Machine-learning estimates, not calculations

At the ML-estimated HSE06 level, Cd on Ga's site next to Na on Ga's site in cubic GaAs shows a binding energy (positive if they attract) (Fermi level at the valence band's top) of 0.32 eV.

At the ML-predicted HSE06 level, Cu on Zn's site next to Y on Zn's site in wurtzite ZnO in P63mc shows a binding energy (positive if they attract) (Cu_Zn(0) + Y_Zn(+1) → Cu_Zn–Y_Zn(+1)) of 0.11 eV.

At the ML-predicted HSE06 level, Fe on Zn's site next to Si on In's site in crystalline InGaZnO4, with Ga and Zn ordered in rows shows a charge-conserving binding energy for Fe_Zn(+1) + Si_In(+1) → Fe_Zn–Si_In(+2) of -0.21 eV.

At the ML-estimated HSE06 level, an Ag_Hf substitution paired with a sodium atom at an interstitial site in m-HfO2 shows a binding energy with the Fermi level at the host's own trapped hole's level of 0.2 eV.

According to surrogate HSE06, a complex of a Ge_Mg substitution and yttrium substituting for magnesium in periclase (MgO) has a binding energy (positive if they attract) (Ge_Mg(-2) + Y_Mg(+1) → Ge_Mg–Y_Mg(-1)) of 1.32 eV.

At the ML-estimated HSE06 level, the first-neighbour pair formed by the W-on-Mo substitution and Zr at a site normally held by Mo in bulk 2H-MoS2 shows a binding energy of the neutral pair of -0.13 eV.

According to ML-estimated HSE06, substitutional C on the O site and a single Mn atom replacing Zr on neighbouring sites in Hf0.5Zr0.5O2 in hafnia's polar orthorhombic form, with Hf and Zr in alternate (001) planes has a complex binding energy, C_O(+3) + Mn_Zr(-2) → C_O–Mn_Zr(+1) of 2.97 eV.

At the ML-predicted HSE06 level, the N_O substitutional defect in the first coordination shell of As substituting for Al in α-Al2O3 shows a defect-pair binding energy for As_Al(-2) + N_O(-1) → As_Al–N_O(-3) of -0.61 eV.

According to estimated HSE06, W on the Ga sublattice as a nearest neighbour of Zr occupying one Ga site in zinc-blende GaSb has a charge-conserving binding energy for W_Ga(-1) + Zr_Ga(+1) → W_Ga–Zr_Ga(0) of 0.35 eV.

At the ML-HSE06 level, Sn in place of one C atom beside P replacing a C atom in 4H-SiC shows a binding energy (attraction positive) for P_C(+1) + Sn_C(+1) → P_C–Sn_C(+2) of -0.42 eV.

At the ML-estimated HSE06 level, Hf replacing a B atom beside C in place of one B atom in h-BN in P63/mmc shows a binding energy (positive if they attract) (C_B(0) + Hf_B(+1) → C_B–Hf_B(+1)) of 0.74 eV.

At the estimated HSE06 level, the K_Zr-H_i complex in monoclinic ZrO2 in P21/c shows a binding energy (positive if they attract) (K_Zr(-3) + H_i(-1) → K_Zr–H_i(-4)) of -0.06 eV.

At the surrogate HSE06 level, Na on the Cd sublattice directly beside Ag on the Cd sublattice in zinc-blende CdTe shows a binding energy (attraction positive) for Ag_Cd(0) + Na_Cd(-1) + h⁺ → Ag_Cd–Na_Cd(0) of 0.17 eV.

According to estimated HSE06, a single F interstitial next to Na at a site normally held by Ga in zinc-blende GaP has a pair binding energy at total charge -2 of 0.57 eV.

According to estimated HSE06, chlorine at a nitrogen site paired with a Sn_Ga substitution in wurtzite GaN has a binding energy evaluated at the conduction band's bottom of 0.42 eV.

At the surrogate HSE06 level, C in place of one Al atom paired with Mn on the Al site in wurtzite AlN shows a binding energy of the +2 complex of 0.14 eV.